Estimated by a model fitted to DFT

monoclinic ZrO2 [P21/c], (Mo(Zr) + Y(Zr)) complex | ML-DFT-HSE06 | pairing energy (positive means attraction) for Fermi level in the middle of the gap: 0.55 eV
ordered Hf0.5Zr0.5O2 [Pc], (Na(Zr) + Y(Hf)) complex, chemically ordered alloy | estimated DFT-HSE06 (remark: shallow levels aren't counted) | E(−/0) - E_VBM: 1.01 eV
A-La2O3, (Ga(La) + Na(i)) complex | ML-DFT-HSE06 | pairing energy (positive means attraction) for Ga(La)^{+} + Na(i)^{+} -> (Ga(La)-Na(i))^{2+}: 0.39 eV
ferroelectric orthorhombic HfO2, (C(O) + S(O)) complex | ML-predicted DFT-HSE06 (remark: shallow levels aren't counted) | E(4+/6+) - E_VBM: 2.56 eV
β-Ga2O3, (N(O) + Na(i)) complex | ML-predicted DFT-HSE06 | pairing energy (positive means attraction) for Fermi level in the middle of the gap: 0.15 eV
bixbyite In2O3, (Sc(In) + Zn(In)) complex | ML-DFT-HSE06 | pairing energy (positive means attraction) for Sc(In)^{0} + Zn(In)^{0} -> (Sc(In)-Zn(In))^{0}: 0.24 eV
wurtzite AlN [P63mc], I on N's site next to interstitial vanadium (V, which isn't a vacancy) | ML-estimated DFT-HSE06 | pairing energy (positive means attraction) for neutral pair from neutral constituents: 0.97 eV
zinc blende InP, interstitial nitrogen diffusion, 1- charge state | ML-estimated DFT-r2SCAN | migration barrier: 1.52 eV
alpha-quartz SiO2 [P3221], As on Si's site next to Se on O's site | estimated DFT-HSE06 | pairing energy (positive means attraction) for neutral pair from neutral constituents: 1.1 eV
ZnGaInO4 [P2/m], (As(O) + B(In)) complex, chemically ordered alloy | estimated DFT-HSE06 (remark: shallow levels aren't counted) | E(0/+) - E_VBM: 2.01 eV
zircon (ZrSiO4), (Hf(Si) + Se(O)) complex | ML-predicted DFT-HSE06 (remark: shallow levels aren't counted) | E(2+/3+) - E_VBM: 0.52 eV
Si2N2O [Cmc21], (Li(Si) + V(O)) complex | ML-DFT-HSE06 (remark: shallow levels aren't counted) | E(3−/2−) - E_VBM: 4.45 eV
4H-SiC, (Ti(Si) + C(i)) complex | estimated DFT-HSE06 | pairing energy (positive means attraction) for Ti(Si)^{0} + C(i)^{+} -> (Ti(Si)-C(i))^{+}: 0.96 eV
diamond cubic Si [Fd-3m], vanadium (V, which isn't a vacancy) on Si's site next to interstitial Fe | ML-DFT-HSE06 | pairing energy (positive means attraction) for Fermi level at the conduction band minimum: 0.67 eV
wurtzite GaN, (Si(Ga) + C(i)) complex | estimated DFT-HSE06 | pairing energy (positive means attraction) for Si(Ga)^{+} + C(i)^{+} -> (Si(Ga)-C(i))^{2+}: -0.35 eV
zinc-blende GaSb [F-43m], Se on Sb's site next to Zn on Ga's site | estimated DFT-HSE06 | pairing energy (positive means attraction) for neutral pair from neutral constituents: 1.23 eV
Cu2O [Pn-3m], (Cl(O) + N(i)) complex | surrogate DFT-HSE06 | pairing energy (positive means attraction) for Cl(O)^{-} + N(i)^{-} -> (Cl(O)-N(i))^{2-}: -0.4 eV
diamond-cubic Ge, interstitial cobalt diffusion, neutral charge state | ML-DFT-r2SCAN | migration barrier: 0.15 eV
cubic Y2O3 [Ia-3], P on O's site next to interstitial C | surrogate DFT-HSE06 | pairing energy (positive means attraction) for P(O)^{-} + C(i)^{2-} -> (P(O)-C(i))^{3-}: -0.11 eV
α-Al2O3 [R-3c], (W(Al) + Fe(i)) complex | estimated DFT-HSE06 (remark: shallow levels aren't counted) | E_CBM - E(+/2+): 3.99 eV
wurtzite ZnO [P63mc], (Sb(Zn) + V(Zn)) complex | surrogate DFT-HSE06 (remark: shallow levels aren't counted) | E(+/2+) - E_VBM: 0.11 eV
rutile TiO2, titanium-vacancy-assisted migration of titanium-site iron, 3- charge state | surrogate DFT-HSE06 | migration barrier: 1.9 eV
2H-WS2 [P63/mmc], (Cl(S) + Sr(W)) complex | ML-predicted DFT-HSE06 (remark: shallow levels aren't counted) | E(0/+) - E_VBM: 0.06 eV
ZnTe [F-43m], As migration by the interstitial mechanism, zinc-blende, charge +2 | ML-estimated DFT-r2SCAN | migration barrier: 0.81 eV
β-Si3N4, (P(Si) + Li(i)) complex | ML-estimated DFT-HSE06 (remark: shallow levels aren't counted) | E(4−/2−) - E_VBM: 5.69 eV